ML-r2SCAN+rVV10 predicts that Ca3Sn6Sb2Se5S7 (space group P21) has an elastic anisotropy (universal index) of 1.3.
ML-r²SCAN predicts that the Mg-V-Ni-Ag compound MgVNiAg (space group F-43m) has an elastic anisotropy (universal index) of 1.6.
ML-r²SCAN predicts that the Ti-Ta-Ni compound Ti2Ta2Ni (space group I4/mmm) has an elastic anisotropy (universal index) of 0.19.
ML-r²SCAN gives the thulium zirconium oxide Tm10Zr4O23 (space group Amm2) an elastic anisotropy (universal index) of 0.5.
ML-r²SCAN gives La2MgAu4Fe3 (space group P-4m2) an elastic anisotropy (universal index) of 0.6.
ML-r²SCAN predicts that Nb2Ti2GeCl (space group P4mm) has an elastic anisotropy (universal index) of 2.7.
ML-r²SCAN predicts that the zirconium tin oxide Zr2SnO5 (space group Cmcm) has an elastic anisotropy (universal index) of 2.7.
ML-r²SCAN gives the Ba-Mg-Sc compound BaMgSc (space group I4/mmm) an elastic anisotropy (universal index) of 1.6.
ML-r²SCAN gives Ni2Zn2Sn (space group P-3m1) an elastic anisotropy (universal index) of 0.5.
ML-r²SCAN predicts that AgSnTeO6 (space group C2/c) has an elastic anisotropy (universal index) of 1.8.
ML-r²SCAN gives Na3NbCoBi2Au (space group P1) an elastic anisotropy (universal index) of 0.9.
ML-r²SCAN predicts that the tin palladium oxide Sn3PdO (space group I4/mcm) has an elastic anisotropy (universal index) of 1.2.